Surrogate-model predictions

crystal; symmetry; system; theory; result
diamond-cubic Ge; Fd-3m; interstitial Cl next to interstitial Li; estimated HSE06 hybrid DFT; binding energy Eb (neutral defects, > 0 is attractive) 0.46 eV
GaSb; F-43m; Sr migration by the interstitial mechanism, zinc-blende, charge +2; estimated r2SCAN meta-GGA; migration barrier 1.42 eV